Values estimated by a neural network for real and hypothetical materials

We ran ML-r²SCAN on a neutral vacant nitrogen site in Be₂Si₂As₃N (C2) (in the nitrogen-rich limit) and found that its defect formation energy is 4.33 eV.

We ran ML-r²SCAN on a neutral Ni vacancy in MnCoNi4 (Pmmm) (Ni-rich) and found that its defect formation energy is 1.61 eV.

We ran ML-r²SCAN on a neutral O vacancy in Cs3La(AsO4)2 (P-3m1) (O-rich) and found that its defect formation energy is 2.69 eV.

When a neutral O vacancy in Sc3ZrC3O (Pmmm) (O-rich) is calculated with ML-r²SCAN, the defect formation energy is 6.70 eV.

We ran ML-r²SCAN on a neutral vacant strontium site in SrMgGe (P4/nmm) (in the strontium-rich limit) and found that its defect formation energy is 2.50 eV.

When a neutral vacant palladium site in ZrPdP (Pnma) (in the palladium-rich limit) is calculated with ML-r²SCAN, the defect formation energy is 1.17 eV.

We ran ML-r²SCAN on a neutral vacant dysprosium site in DyRhZn (Pnma) (in the dysprosium-rich limit) and found that its defect formation energy is 3.59 eV.

When a neutral vacant calcium site in CaNb₂O₄ (Pmma) (in the calcium-rich limit) is calculated with ML-r²SCAN, the defect formation energy is 3.76 eV.

When a neutral vacant yttrium site in Ba₃Y₂O₆ (I4/mmm) (in the yttrium-rich limit) is calculated with ML-r²SCAN, the defect formation energy is 11.94 eV.

We ran ML-r²SCAN on a neutral S vacancy in Ag2MgSnS4 (I-4) (S-rich) and found that its defect formation energy is 2.01 eV.

We ran ML-r²SCAN on a neutral vacant silicon site in Ga₂Si₁₃Ag₆Pd₁₅Pt₃ (Pm) (in the silicon-rich limit) and found that its defect formation energy is 0.58 eV.

We ran ML-r²SCAN on a neutral vacant cobalt site in TiCo₂Si₂ (I4/mmm) (in the cobalt-rich limit) and found that its defect formation energy is 1.35 eV.

When a neutral Se vacancy in Sr4In2Te2Se5 (P-1) (Se-rich) is calculated with ML-r²SCAN, the defect formation energy is 2.28 eV.

We ran ML-r²SCAN on a neutral vacant oxygen site in YNb₃O₉ (C2/c) (in the oxygen-rich limit) and found that its defect formation energy is 5.49 eV.

When a neutral Os vacancy in PuOs (Pm-3m) (Os-rich) is calculated with ML-r²SCAN, the defect formation energy is 0.54 eV.

When a neutral La vacancy in LaYNiCu (Amm2) (La-rich) is calculated with ML-r²SCAN, the defect formation energy is 2.39 eV.

We ran ML-r²SCAN on a neutral Cu vacancy in Cu2SnTeS2 (Imm2) (Cu-rich) and found that its defect formation energy is 0.40 eV.

When a neutral In vacancy in RhPtZnIn (Pmmm) (In-rich) is calculated with ML-r²SCAN, the defect formation energy is 1.87 eV.

When a neutral vacant oxygen site in GaB₇O₁₂ (R3) (in the oxygen-rich limit) is calculated with ML-r²SCAN, the defect formation energy is 5.41 eV.

When a neutral vacant silicon site in Na₅SiP₃ (P2₁/c) (in the silicon-rich limit) is calculated with ML-r2SCAN+rVV10, the defect formation energy is 2.67 eV.

When a neutral vacant tellurium site in PdNiInGaTe₄ (I-4) (in the tellurium-rich limit) is calculated with ML-r2SCAN+rVV10, the defect formation energy is 2.32 eV.

We ran ML-r2SCAN+rVV10 on a neutral vacant platinum site in Ac₄PtSe₃ (Cmmm) (in the platinum-rich limit) and found that its defect formation energy is 2.95 eV.

When a neutral Te vacancy in Sr3Ca2Sb2Te2 (R-3m) (Te-rich) is calculated with ML-r2SCAN+rVV10, the defect formation energy is 4.64 eV.

When a neutral Nb vacancy in NbCoAl (P-62m) (Nb-rich) is calculated with ML-r²SCAN, the defect formation energy is 3.25 eV.